orthorhombic Rb2MoO4 (Pnma) / ML-r²SCAN+rVV10 / G: 13 GPa
ScGa3O3 (P-4m2) / ML-r²SCAN / G: 38 GPa
Gd2SCl4 (C2/c) / ML-r²SCAN / G: 21 GPa
monoclinic Ba3PdBi (P21/m) / ML-r²SCAN+rVV10 / G: 10 GPa